- VI2 (P21/m): ML-r²SCAN+rVV10 shifted to the HSE06 gap Δn(589 nm) 0.109
- Al-terminated Nb2AlC(0001) (211 MAX structure)–Au(111) interface: ML-r²SCAN+rVV10 interfacial distance 2.12 Å
- glassy 53.2Al2O3–41.3MgO–5.6P2O5 (mol%): ML-r²SCAN with HSE06's shift (remark: a learned potential made the glass; this method failed a lab check) index of refraction (n) for 633 nm light 1.644
- YPtCuAs2 (I-4m2): ML-r²SCAN lateral contraction ratio ν 0.428
- TaMo2 (Pm-3n): ML-r²SCAN reflectance at a wavelength of 450 nm 58.5 %
- Ni8RhTe8 (Fm-3m): ML-r²SCAN elastic constant C12 67 GPa
- DyY3O6 (C2): ML-r²SCAN and HSE06 ε_ion 9.2
- K5Be2P3Se2O16 (P2_1/c), at 300 kelvin: ML-r²SCAN mode-heat-capacity-weighted average anharmonic linewidth as a percentage of frequency 4.79
- Ti2Sn2InGa (I-42d): ML-r²SCAN widest gap in the phonon density of states 8 cm-1
- Ta4Hf3Mo4 (C2/m): ML-r²SCAN localised surface plasmon Q factor (−ε_1/ε_2) for 633 nm light 0.07
- K3In8As7F34 (P2_1): ML-r²SCAN κ_L,min 0.431 W m⁻¹ K⁻¹
- Gd2Pt2In (Cmmm): ML-r²SCAN interband ε_2 averaged over 800–2500 nm 32.4